These calculated values have been blurred a little, so none is exact.

Note on the F<sub>O</sub>–V<sub>In</sub> center in c-In<sub>2</sub>O<sub>3</sub>: metastable trap depth E<sub>c</sub> − E<sub>t</sub> (-1/-2) with approximate HSE06 hybrid DFT is about 1.38 eV.
Approximate HSE06 hybrid DFT | the H<sub>i</sub> defect in cubic Y<sub>2</sub>O<sub>3</sub> | metastable donor ionization energy (+1/0) | about 0.9 eV
Note that the approximate HSE06 hybrid DFT metastable trap depth E<sub>c</sub> − E<sub>t</sub> (-1/-2) for the Sr<sub>Hf</sub>–F<sub>i</sub> center in monoclinic HfO<sub>2</sub> (P2<sub>1</sub>/c) (remark: Sr_Hf–F_i(-1) can rearrange into a lower defect; the host may rearrange around Sr_Hf–F_i(-1); Sr_Hf–F_i can rearrange into a lower defect) is about 3.12 eV.
Modelling C on O's site next to interstitial H in HfZrO4 (Pc, an ordered alloy) (remark: the host may rearrange around C_O–H_i(+7); C_O–H_i(+7) may not be converged) with approximate HSE06 hybrid DFT, one finds that the metastable trap depth E<sub>c</sub> − E<sub>t</sub> (+7/+6) is about 2.86 eV.
The approximate HSE06 hybrid DFT metastable trap depth E<sub>c</sub> − E<sub>t</sub> (-1/-2) for the Mg<sub>Al</sub>–H<sub>i</sub> center in w-AlN is about 3.0 eV.
With exchange and correlation described by approximate HSE06 hybrid DFT, the metastable trap depth E<sub>c</sub> − E<sub>t</sub> (+5/+4) for N on O's site next to Ti on Hf's site in HfO2 (Pca21) (remark: the host may rearrange around N_O–Ti_Hf(+5)) is about 4.34 eV.
Modelling Sr on La's site next to Sr on La's site in hexagonal La2O3 (P-3m1) with approximate HSE06 hybrid DFT, one finds that the metastable trap depth E<sub>c</sub> − E<sub>t</sub> (-1/-2) is about 4.69 eV.
Based on approximate HSE06 hybrid DFT, the metastable trap depth E<sub>c</sub> − E<sub>t</sub> (+2/+1) for Y on Sn's site next to Y on Sn's site in α-SnO (P4/nmm) is estimated at 0.5 eV.
Property: metastable donor ionization energy (+1/0); system: Si on Ga's site next to interstitial H in wurtzite GaN (P63mc); approximate HSE06 hybrid DFT value: 1.52 eV.
Estimated metastable trap depth E<sub>c</sub> − E<sub>t</sub> (+2/+1) for the W<sub>In</sub>–O<sub>i</sub> center in bixbyite In<sub>2</sub>O<sub>3</sub> (Ia-3) (approximate HSE06 hybrid DFT): 1.98 eV.
For reference, the approximate HSE06 hybrid DFT metastable trap depth E<sub>c</sub> − E<sub>t</sub> (+5/+4) for the C<sub>O</sub>–F<sub>O</sub> center in beta-Ga<sub>2</sub>O<sub>3</sub> (remark: C_O–F_O(+5) may not be converged) is 2.2 eV.
Turning to C on O's site next to N on O's site in monoclinic ZrO2 (P21/c) (remark: a level of C_O–N_O may be missing), the approximate HSE06 hybrid DFT metastable trap depth E<sub>c</sub> − E<sub>t</sub> (-1/-2) amounts to 0.87 eV.
As for the O<sub>i</sub>–O<sub>i</sub> center in 4H-SiC (P6<sub>3</sub>mc), the metastable donor ionization energy (+1/0) with approximate HSE06 hybrid DFT comes out at 2.73 eV.
If approximate HSE06 hybrid DFT is used for the N<sub>O</sub>–V<sub>Y</sub> center in cubic Y<sub>2</sub>O<sub>3</sub> (Ia-3), the resulting metastable trap depth E<sub>c</sub> − E<sub>t</sub> (+3/+2) is 5.20 eV.
The short answer is that the approximate HSE06 hybrid DFT metastable donor ionization energy (+1/0) for In on Ga's site next to interstitial H in zinc-blende GaAs (F-43m) is -0.10 eV.
